{"compound": "Cs₁₄Na₇V₅B₂S₈", "space_group": "P4mm, tetragonal", "method": "ML-r²SCAN", "bulk modulus K [GPa]": 12.1}
{"compound": "Au₂ZnSiSe₃O", "space_group": "P1, triclinic", "method": "ML-r2SCAN+rVV10", "predicted VBM–CBM gap [eV]": 1.04}
{"compound": "CsAl5Zn2Hg5S15", "space_group": "Pm", "system": "neutral S vacancy, S-rich", "method": "ML-r2SCAN+rVV10", "E_f [eV]": 1.36}
{"compound": "HfO", "space_group": "Fm-3m", "method": "ML-r²SCAN", "orientation-averaged linear expansion coefficient α(300 K) [ppm/°C]": 8.7}
{"compound": "Cu₂CdSnSe₂S₂", "space_group": "C2, monoclinic", "system": "Hᵢ center", "method": "an ML model of the study of a defect (r2SCAN, against HSE06's band edges)", "remark": "further charges may be stable", "ΔHf of the defect at EF = E_VBM + Eg/2 in its most favorable growth limit [eV]": 1.29}
{"compound": "Cu13Sn2", "space_group": "Pm-3n", "method": "ML-r²SCAN", "predicted VBM–CBM gap [eV]": 0.00}
{"compound": "V₅As₃", "space_group": "P6₃/mcm, hexagonal", "method": "ML-r²SCAN", "ΔHf [eV per atom]": -0.52}
{"compound": "V₄CAs₂N", "space_group": "P3̄m1, trigonal", "method": "ML-r²SCAN", "bulk modulus K [GPa]": 198}
{"compound": "Fm3̄m Cs₂TeBr₆(100) on P3̄m1 MgCl₂(0001)", "method": "ML-r2SCAN+rVV10", "remark": "this method failed a lab check", "work of separation per unit area [J/m²]": 0.14}
{"compound": "LaInN₂", "space_group": "Pnma, orthorhombic", "method": "ML-r²SCAN", "ΔHf [eV per atom]": -0.80}
{"compound": "SiAlScLaOxNy glass (Si:Al:Sc:La = 41:37:14:8, O:N = 89:11)", "method": "ML-r²SCAN", "remark": "a learned potential made the glass", "predicted band gap Eg including band-tail states [eV]": 3.57}
{"compound": "P3₁21 AlPO₄(0001) on P2₁3 OsSi(100)", "method": "ML-r2SCAN+rVV10", "remark": "this method failed a lab check", "work of separation per unit area [J/m²]": 1.90}
{"compound": "Bi₀.₆₄Y₀.₂₆Zr₀.₁O₁.₅₅ glass", "method": "ML-r²SCAN", "remark": "a learned potential made the glass", "low-frequency dielectric constant": 22.8}
{"compound": "a-Al₀.₉As₀.₁O₁.₆ in contact with GaN", "method": "ML-r2SCAN with hybrid band edges", "remark": "a learned potential made the glass; this method failed a lab check", "electron injection barrier [eV]": 2.44}
{"compound": "BaPd(NO₃)₄", "space_group": "P1, triclinic", "method": "ML-r²SCAN", "high-frequency dielectric constant": 2.75}
{"compound": "CaSnSe₂", "space_group": "I4₁/amd, tetragonal", "method": "ML-r²SCAN", "predicted VBM–CBM gap [eV]": 0.76}
{"compound": "BaSiN₂", "space_group": "R3, rhombohedral", "method": "ML-r²SCAN", "hole effective mass mh* [mₑ]": 1.82}
{"compound": "Y₆RuS₄", "space_group": "Cmce, orthorhombic", "method": "ML-r²SCAN", "ρ(300 K) [μΩ cm]": 105}
{"compound": "ScSiBi₃O₈", "space_group": "P2₁/c, monoclinic", "system": "(100) face", "method": "ML-r²SCAN", "ionisation energy [eV]": 5.79}
{"compound": "SmSb₃O₉", "space_group": "P2₁/m, monoclinic", "system": "(001) face", "method": "ML-r²SCAN", "surface formation energy [J/m²]": 1.34}
{"compound": "Zn₃(HPO₄)(GeO₃)₂·H₂O", "space_group": "P1̄, triclinic", "system": "(211̄) face, from the bulk band edges", "method": "ML-HSE06", "ionisation energy [eV]": 8.73}
{"compound": "Pd₃GaAl₄", "space_group": "C2/m, monoclinic", "method": "ML-r²SCAN", "predicted VBM–CBM gap [eV]": 0.00}
{"compound": "Cr₃Hf on top of a-Al₂O₃", "method": "ML-r²SCAN", "remark": "a learned potential made the glass; this method failed a lab check", "EWF [eV]": 3.75}
{"compound": "Mg₅CuSn₃", "space_group": "P6₃/mcm, hexagonal", "method": "ML-r²SCAN", "G-modulus [GPa]": 18.0}
{"compound": "Sc₀.₅₅Sr₀.₄₅O₁.₂₇₅ glass", "method": "ML-r2SCAN+rVV10", "remark": "a learned potential made the glass", "Young's modulus E [GPa]": 83}
{"compound": "largely disordered BeIr on top of a-ZrO₂", "method": "ML-r²SCAN", "remark": "a learned potential made the glass; this method failed a lab check", "EWF [eV]": 4.26}
{"compound": "Sn₂(C₃H₂N₆)₃·6H₂O", "space_group": "R32, rhombohedral", "method": "ML-HSE06", "predicted VBM–CBM gap [eV]": 4.87}
{"compound": "Rb2Ti4O9", "space_group": "P3m1", "method": "ML-r²SCAN", "hole effective mass mh* [mₑ]": 8.5}
{"compound": "TaPd₅", "space_group": "P6₃22, hexagonal", "system": "(112̄1) face", "method": "ML-r2SCAN+rVV10", "surface formation energy [J/m²]": 2.14}
{"compound": "Ag₇Yb₈S₂₄", "space_group": "P6₃mc, hexagonal", "system": "neutral Va(S) center, at the S-rich extreme", "method": "ML-r²SCAN", "E_f [eV]": -0.06}
{"compound": "HfZr₃C₃", "space_group": "Pm3̄m, cubic", "system": "(110) face", "method": "an ML model of the study of adsorption in HSE06+D4 (starting from r2SCAN's structures)", "ΔE_ads(OH) at the HSE06-D4 level [eV]": -2.60}
{"compound": "H₄CSe₃N₈O", "space_group": "Pc, monoclinic", "method": "ML-r2SCAN+U", "G-modulus [GPa]": 10.5}